rhombohedral Al7 Ga2 Sr3 Zn7 (R-3m); ML-r2SCAN meta-GGA; unscreened plasma frequency: 4.16 eV
orthorhombic Pd1 Rh3 Sb2 (Pmc2₁); ML-r2SCAN meta-GGA; unscreened plasma frequency: 2.55 eV
Pt2Al3Si (Amm2); ML-r2SCAN meta-GGA; unscreened plasma frequency: 6.15 eV
Sr2Ir2Sn2N (C2/m); ML-r2SCAN meta-GGA; unscreened plasma frequency: 3.40 eV
cubic Ag1 La2 Sn1 (Fm-3m); ML-r2SCAN meta-GGA; unscreened plasma frequency: 2.81 eV
cubic Ce1 Mn8 Tm3 (Fd-3m); ML-r2SCAN meta-GGA; unscreened plasma frequency: 1.63 eV
cubic Rh1 Ru1 Sc2 (Fm-3m); ML-r2SCAN meta-GGA; unscreened plasma frequency: 6.48 eV
monoclinic Nb2 Pd8 Pt1 (C2/m); ML-r2SCAN meta-GGA; unscreened plasma frequency: 2.93 eV